Estimates for ideal, clean interfaces

Within surrogate r2SCAN+rVV10, I4/mmm NbPd3(112) on Pm-3n Nb3Sn(110) is found to have an interface separation energy of 4.3 J/m². Within surrogate r2SCAN+rVV10, C2/m TaSb2(001) on P63/mmc Cd(0001) is found to have an interface separation energy of 1.72 J/m².